Learned estimates of DFT results for known or invented materials (not calculations):

Mg₂SnGeN₄ (Pc), Sn vacancy diffusion, ion charge: 2, path: the easiest; ML-r2SCAN on a learned potential's paths; diffusion energy barrier: 1.8 eV
Bi2O2Se (I4/mmm), O migration by the vacancy mechanism, charge: -2, path: the easiest; ML-r2SCAN on a learned potential's paths; diffusion energy barrier: 0.3 eV